Rough figures, taken from calculations and perturbed at random

| formula | system | functional | remark | -1/-2 ionization level above the VBM [eV] |
|---|---|---|---|---|
| monoclinic HfO2 | Sc on Hf's site next to interstitial F | approximate HSE06 | the host may rearrange around Sc_Hf–F_i(-1); Sc_Hf–F_i can rearrange into a lower defect | 1.19 |